1. Zr4W3Mo3Re2 (R-3m): ML-r2SCAN meta-GGA negative of the ratio of the real to the imaginary part of the permittivity at 633 nm 0.01
2. cubic In13Mg4Th3 (Pm-3n, cubic): ML-r2SCAN meta-GGA negative of the ratio of the real to the imaginary part of the permittivity at 633 nm 0.60
3. monoclinic AlRu2Zn6 (C2/m, monoclinic): ML-r2SCAN meta-GGA negative of the ratio of the real to the imaginary part of the permittivity at 633 nm 0.02
4. monoclinic Ni2Zr5Th (P2_1/m, monoclinic): ML-r2SCAN meta-GGA negative of the ratio of the real to the imaginary part of the permittivity at 633 nm 0.22
5. tetragonal Sn2Pt9Mn (P4/mmm, tetragonal): ML-r2SCAN meta-GGA negative of the ratio of the real to the imaginary part of the permittivity at 633 nm 0.00
6. trigonal Ga6PdCa2 (P-3m1, trigonal): ML-r2SCAN meta-GGA negative of the ratio of the real to the imaginary part of the permittivity at 633 nm 0.79
7. Y2GaAgIrAu (R-3m): ML-r2SCAN meta-GGA negative of the ratio of the real to the imaginary part of the permittivity at 633 nm 0.25
8. trigonal ordered YIr2Ga0.5Al0.5 (P-3m1, trigonal): ML-r2SCAN meta-GGA negative of the ratio of the real to the imaginary part of the permittivity at 633 nm 0.20
9. monoclinic AmK2O3 (C2/m, monoclinic): ML-r2SCAN meta-GGA negative of the ratio of the real to the imaginary part of the permittivity at 633 nm 0.00
10. orthorhombic SnZn2PdSr (Imm2, orthorhombic): ML-r2SCAN meta-GGA negative of the ratio of the real to the imaginary part of the permittivity at 633 nm 0.61
11. La6Al2ON (Fm-3m): ML-r²SCAN+rVV10 negative of the ratio of the real to the imaginary part of the permittivity at 633 nm 0.40
12. tetragonal Pd3Zn2Ti10Zr3 (P4mm, tetragonal): ML-r2SCAN meta-GGA negative of the ratio of the real to the imaginary part of the permittivity at 633 nm 0.17
13. triclinic ordered HfGa2.5Al0.5 (P-1, triclinic): ML-r2SCAN meta-GGA negative of the ratio of the real to the imaginary part of the permittivity at 633 nm 0.02
14. tetragonal ordered Sr0.5Ca0.5Ni6As4 (P-42m, tetragonal): ML-r2SCAN meta-GGA negative of the ratio of the real to the imaginary part of the permittivity at 633 nm 0.21
15. monoclinic Al4Ga5 (C2/m, monoclinic): ML-r2SCAN meta-GGA negative of the ratio of the real to the imaginary part of the permittivity at 633 nm 2.28
16. tetragonal ordered Pt3In0.5Ga0.5 (P4/mmm, tetragonal): ML-r2SCAN meta-GGA negative of the ratio of the real to the imaginary part of the permittivity at 633 nm 0.00
17. tetragonal InMn (P4/mmm, tetragonal): ML-r2SCAN meta-GGA negative of the ratio of the real to the imaginary part of the permittivity at 633 nm 0.05
18. LaTaGa4 (P6/mmm): ML-r2SCAN meta-GGA negative of the ratio of the real to the imaginary part of the permittivity at 633 nm 0.01
19. monoclinic Au2O2Al3 (C2/m, monoclinic): ML-r2SCAN meta-GGA negative of the ratio of the real to the imaginary part of the permittivity at 633 nm 0.16
20. tetragonal ordered Ti6Si0.5Sn0.5Ge6Ir3 (P4/nmm, tetragonal): ML-r2SCAN meta-GGA negative of the ratio of the real to the imaginary part of the permittivity at 633 nm 0.00
21. Y5Ir4Si10 (P4/mbm): ML-r2SCAN meta-GGA negative of the ratio of the real to the imaginary part of the permittivity at 633 nm 0.00
22. rhombohedral ZnCuIrBa (R3m, rhombohedral): ML-r2SCAN meta-GGA negative of the ratio of the real to the imaginary part of the permittivity at 633 nm 0.14
23. monoclinic Rh2AlHf3 (Cm, monoclinic): ML-r2SCAN meta-GGA negative of the ratio of the real to the imaginary part of the permittivity at 633 nm 0.05
24. CaZrPdPt (F-43m): ML-r2SCAN meta-GGA negative of the ratio of the real to the imaginary part of the permittivity at 633 nm 0.50